Approximate values from a learned model for known or invented materials (not calculations).

ML-r2SCAN+rVV10 with HSE06 band edges gives orthorhombic TaVO5(100) with a rutile-type IrO2(110) overlayer (remark: this method failed a lab check) an electron injection barrier of 0.67 eV.

an ML model of a learned potential predicts that amorphous Si72Ti28 oxide has a specific mass of 2.49 g/cm3.

ML-r2SCAN gives Ga2Ge3LaNi8 (#12) a free-carrier plasma frequency of 3.12 eV.

ML-r2SCAN gives Cl34La12O (#2) (remark: without LO-TO splitting) a highest-frequency Γ mode without LO–TO splitting of 353 cm-1.